Learned estimates of DFT results for possibly hypothetical materials.

| Compound | Space group | Method | Estimated direct band gap with SOC [eV] |
|---|---|---|---|
| ordered Ga0.25Al0.75N | P3m1, trigonal | ML-HSE06 | 4.64 |
| pyrite-type osmium diselenide | - | ML-GW (G₀W₀@HSE06) | 1.17 |
| Si(NH3)2F4 | P2_1, monoclinic | ML-r2SCAN+rVV10 | 7.34 |
| Rb2LiTaSe4 | Fddd | ML-r2SCAN+rVV10 | 2.45 |
| Sr2Eu2SbAsAt2 | P21 | ML-r2SCAN+rVV10 | 0.32 |
| Ba4SbAsBr2 | P2/m, monoclinic | ML-r2SCAN+rVV10 | 1.03 |
| BiGa(SeO3)3 | P212121 | ML-r²SCAN | 3.70 |
| ordered MgGe0.5Si0.5N2 | I-42m, tetragonal | ML-r²SCAN | 3.11 |